Estimates for ideal, clean interfaces

Calculations on Au(111)/ThN(111) with estimated r²SCAN+rVV10 yield a work of separation W_sep of 3.41 J m⁻². Calculations on W2B(211)/SnSe(100) (Pnma) with estimated r²SCAN+rVV10 (remark: this method failed a lab check: work of separation) yield a work of separation W_sep of 2.08 J m⁻². With estimated r²SCAN+rVV10, we obtain for Al(111)/polar orthorhombic ZrO2(110) (remark: this method failed a lab check: work of separation) a work of separation W_sep of 1.56 J m⁻². With estimated r²SCAN+rVV10, we obtain for NiAl(110)/ScSe(100) a work of separation W_sep of 1.52 J m⁻². With estimated r²SCAN+rVV10, we obtain for Zr5Si3(10-10)/Zr5Al3C(10-10) a work of separation W_sep of 4.11 J m⁻². With estimated r²SCAN+rVV10, we obtain for Ru(10-11)/RuO2(100) a work of separation W_sep of 3.06 J m⁻². Calculations on ZrSiO4(100)/K2O(111) with estimated r²SCAN+rVV10 yield a work of separation W_sep of 0.41 J m⁻². Calculations on NiAl(110)/CoB(110) with estimated r²SCAN+rVV10 yield a work of separation W_sep of 4.22 J m⁻². Calculations on InAs(100)/InP(110) with estimated r²SCAN+rVV10 yield a work of separation W_sep of 1.39 J m⁻². Calculations on Fm-3m Pb(110) on I4/mcm Mo5Ge3(110) with estimated r²SCAN+rVV10 yield a work of separation W_sep of 1.99 J m⁻². Calculations on PdCu3(100)/CsHgF3(100) with estimated r²SCAN+rVV10 (remark: this method failed a lab check: work of separation) yield a work of separation W_sep of 2.09 J m⁻². Calculations on tetragonal MoO2(001)/YB2(10-11) with estimated r²SCAN+rVV10 yield a work of separation W_sep of 3.32 J m⁻².